# A fitted model's guesses for known or invented materials (not first-principles results)

Crystal & Functional & Remark & Schottky barrier height for electrons [eV] \\
\hline
LaNi$_3$ on top of CdS(10-10) & ML-r2SCAN with HSE06 band edges & this method failed a lab check & -0.22 \\
HfH$_2$ on top of AlN(0001) & ML-r2SCAN with HSE06 band edges & this method failed a lab check & 1.71 \\
TaPd$_2$ on top of CdSe(0001) & ML-r2SCAN with HSE06 band edges & this method failed a lab check & -0.29 \\
Hf2Ni on GaN(0001) & ML-r2SCAN with HSE06 band edges & this method failed a lab check & 0.67 \\